Estimates, from a fitted model

ML-estimated formation enthalpy [eV/at.]
B4K is -0.14
La5Sn3 is -0.79
La3NdO6 is -3.73
H2Mo2O7 is -1.67
AlCl7CuK2 is -1.77
Be13Cu is -0.05
NO14 is 0.12
PbSb is -0.10
Al3B4 is -0.11
CoCu4 is 0.07
ClDyS is -2.47
As3Zr5 is -1.15
AlMn2Pr2 is -0.21
NaORb is -1.31
AsCuO is -0.64
CCoF3 (R-3c) is -1.82
La6MnAgO13 is -3.08
CdSi2 is 0.10
Lu3FeN2O3 is -2.58
B2BeO4 is -2.88
AlC3H3O6 (R-3c) is -1.38
potassium hexafluorostannate(IV) (K2SnF6) (Fm-3m) is -2.97
Br2H12N4O2RuS is -0.44
Cu2Nb (P63/mmc) is -0.03